Estimated by a model fitted to DFT

Te2O5(001) with a TeO3(01-12) overlayer by ML-predicted r2SCAN+rVV10 -> work of separation 2.12 J/m²
V3Sn(111) with a V(100) overlayer by ML-predicted r2SCAN+rVV10 -> work of separation 4.49 J/m²
Te2SO7(110) with a Pt2Si(101) overlayer by ML-predicted r2SCAN+rVV10 (remark: this method failed a lab check: work of separation) -> work of separation 0.69 J/m²
AlF3(01-12) with a BeSiN2(010) overlayer by ML-predicted r2SCAN+rVV10 -> work of separation 1.35 J/m²